Formula	Symmetry	Case	Theory	Remark	Result
tetragonal LaOBr(001)/tetragonal CaGeN$_2$(110) heterostructure	-	-	ML-r2SCAN+rVV10 with HSE06 band edges	-	valence band offset (film relative to the substrate) -2.78 eV
AlBSiO$_x$N$_y$ glass (Al:B:Si = 70:27:3, O:N = 61:39)	-	-	ML-r2SCAN+rVV10	a learned potential made the glass	ΔE$_{form}$ -2.27 eV atom⁻¹
amorphous Hf38Ga62	-	-	ML-r2SCAN+rVV10	a learned potential made the glass	density 10.13 g/cm³
AlTaO$_4$ (aluminum tantalate)	Cmmm, orthorhombic	-	ML-r2SCAN	without LO-TO splitting	highest optical phonon frequency at Γ 868 cm⁻¹
HgCa$_3$Ta$_4$O$_{14}$(111) surface	Pmna, orthorhombic	-	ML-r2SCAN	-	E$_{surf}$ 1.32 J/m2
PbSnO$_3$ (lead metastannate)	P2$_1$/m, monoclinic	(20$\bar{1}$) facet, from the bulk band edges	ML-r2SCAN	-	ionisation energy 5.44 eV
LiVPt2	P4/mmm	neutral v_V center, vanadium chemical potential at its upper limit	ML-r2SCAN	-	E$_{form}$ 2.48 eV
K$_2$Fe$_2$P$_3$SO$_{18}$	P2$_1$/m, monoclinic	-	ML-r2SCAN	without LO-TO splitting	highest optical phonon frequency at Γ 1312 cm⁻¹
KS$_2$AtO$_8$(112) surface	C2/m, monoclinic	-	ML-r2SCAN	-	ionisation energy 7.45 eV
amorphous HfO$_2$–CoGa interface	-	-	ML-r2SCAN	a learned potential made the glass; this method failed a lab check	EWF 3.96 eV
SiAlBO$_x$N$_y$ glass (Si:Al:B = 63:27:10, O:N = 20:80)	-	-	ML-r2SCAN+rVV10	a learned potential made the glass	density 2.95 g/cm³
CdFe$_2$Te$_4$	Pc, monoclinic	-	ML-GW (G₀W₀@HSE06)	-	predicted energy band gap 1.33 eV
I4mm BaSrTi2O6(100) [perovskite (110)] on Pnma YCuS2(100)	-	-	ML-r2SCAN+rVV10 with HSE06 band edges	-	valence band offset (film relative to the substrate) -2.40 eV
Sc$_6$Nb$_3$Ge$_2$Ir$_5$Pd	P1, triclinic	-	ML-r2SCAN	-	formation enthalpy -0.86 eV atom⁻¹
Ge$_{0.35}$Sn$_{0.32}$W$_{0.19}$Zn$_{0.14}$O$_{2.05}$ glass	-	-	ML-r2SCAN with HSE06's shift	a learned potential made the glass; this method failed a lab check	predicted E$_g$ (Tauc) 3.83 eV
K$_2$Zr$_6$O$_{13}$(10$\bar{1}$) surface	C2/m, monoclinic	from the bulk band edges	ML-r2SCAN	-	ionisation energy 6.11 eV